Predictions of a model fitted to DFT

Calculations on Ba4AcPS4 [I4/m] with ML-HSE06 yield an estimated energy gap including spin-orbit interaction of 1.47 eV.
Calculations on the Mn-Rh-Ga compound MnRh5Ga4 [P4/mmm] with ML-r2SCAN yield a resistivity scaling figure of merit ρλ for the best axis of 20.4 ×10⁻¹⁶ Ω m².
Calculations on SrCa2MgV [P4/mmm] with ML-r2SCAN yield a minimum principal-axis bare plasma energy ħω_p,min of 2.12 eV.
Calculations on ordered K0.6Na0.4I [C2/m] with ML-r2SCAN yield a volume per atom of 40.1 Å3/atom.
Calculations on Na3YU2N6 [P-4n2] with ML-HSE06 yield an estimated min. direct gap (incl. SOC) of 2.27 eV.
With ML-r2SCAN, we obtain for Co4NiBi2 [I4/mcm] a reflectance (λ = 450 nm) of 56.7 %.
Calculations on the Ni-Al-Pt compound NiAl4Pt [P6/mmm] with ML-r2SCAN yield a cohesive energy (E_coh) of 4.75 eV atom⁻¹.
With ML-HSE06, we obtain for yttrium tungsten oxide (Y2W2O7) [Fd-3m] a normal-incidence reflectivity from ε∞ of 0.152.